Estimates for ideal, clean interfaces

## fluorite-type NiSi2(111)/orthorhombic Na2PtO2(001) interface
surrogate r²SCAN+rVV10 results
remark: this method failed a lab check: work of separation
ideal work of separation (W_sep): 0.59 J/m2

## hexagonal NiSb(10-11)/orthorhombic Sr3Sn2O7(100) interface
surrogate r²SCAN+rVV10 results
remark: this method failed a lab check: work of separation
ideal work of separation (W_sep): 1.05 J/m2

## cubic MgPd(100)/TiSi2(010) (Cmcm) interface
surrogate r²SCAN+rVV10 results
ideal work of separation (W_sep): 3.3 J/m2

## orthorhombic Bi2SiO5(110)/tetragonal CuInS2(103) interface
surrogate r²SCAN+rVV10 results
ideal work of separation (W_sep): 0.44 J/m2

## tetragonal PaAs2(001)/cubic Ba3SnO(111) interface
surrogate r²SCAN+rVV10 results
ideal work of separation (W_sep): 1.35 J/m2

## film of Fe(110) on Hf-terminated HfB2(0001)
surrogate r²SCAN+rVV10 results
remark: this method has passed no lab check, and failed one on pairs that react
separation work: 4.87 J/m2

## cubic CeO2(110)/hexagonal ZnO(11-20) interface
surrogate r²SCAN+rVV10 results
ideal work of separation (W_sep): 1.09 J/m2

## tetragonal Hf3Te2(001)/hexagonal Re(10-10) interface
surrogate r²SCAN+rVV10 results
ideal work of separation (W_sep): 1.39 J/m2

## R-3 Pd20Te7(11-20) on P42/mnm SnO2(100)
surrogate r²SCAN+rVV10 results
remark: this method failed a lab check: work of separation
ideal work of separation (W_sep): 0.78 J/m2

## tetragonal Fe2B(101)/fcc Co(100) interface
surrogate r²SCAN+rVV10 results
ideal work of separation (W_sep): 4.77 J/m2

## cubic Mo3Ga(110)/tetragonal Ta2Se(001) interface
surrogate r²SCAN+rVV10 results
ideal work of separation (W_sep): 1.72 J/m2

## P21/c MoO2(010) on Im-3m Fe(110)
surrogate r²SCAN+rVV10 results
ideal work of separation (W_sep): 2.66 J/m2

## hexagonal WC(10-10)/hexagonal C(0001) interface
surrogate r²SCAN+rVV10 results
ideal work of separation (W_sep): 0.67 J/m2

## film of Ag(001) on β-gallia-type Ga2O3(010)
surrogate r²SCAN+rVV10 results
remark: this method failed a lab check: a work of adhesion's change between two substrates
separation work: 1.33 J/m2

## D022 NbGa3(001)/tetragonal Ba3SiO5(001) interface
surrogate r²SCAN+rVV10 results
remark: this method failed a lab check: work of separation
ideal work of separation (W_sep): 1.08 J/m2

## B2 YAg(100)/orthorhombic Ag3Sn(001) interface
surrogate r²SCAN+rVV10 results
ideal work of separation (W_sep): 2.49 J/m2

## fcc Pd(100)/cubic GeTe(110) interface
surrogate r²SCAN+rVV10 results
remark: this method failed a lab check: work of separation
ideal work of separation (W_sep): 2.72 J/m2

## P63/mmc C(0001) on P-6m2 ZrTe(10-11)
surrogate r²SCAN+rVV10 results
ideal work of separation (W_sep): 0.71 J/m2

## Pm-3n W(110) on I4/mmm NbGa3(101)
surrogate r²SCAN+rVV10 results
ideal work of separation (W_sep): 4.94 J/m2

## tetragonal TaAs(101)/β-KBiS2(11-20) interface
surrogate r²SCAN+rVV10 results
remark: this method failed a lab check: work of separation
ideal work of separation (W_sep): 0.98 J/m2

## monoclinic LaNbO4(22-1)/tetragonal TeO2(110) interface
surrogate r²SCAN+rVV10 results
ideal work of separation (W_sep): 1.07 J/m2

## Pm-3m NdCd(100) on Pm-3m CuAu3(110)
surrogate r²SCAN+rVV10 results
ideal work of separation (W_sep): 3.35 J/m2

## cubic GaN(110)/zinc-blende ZnTe(100) interface
surrogate r²SCAN+rVV10 results
ideal work of separation (W_sep): 1.06 J/m2

## Pm-3m Pd3Sn(111) on P4/nmm BiOI(001)
surrogate r²SCAN+rVV10 results
remark: this method failed a lab check: work of separation
ideal work of separation (W_sep): 0.51 J/m2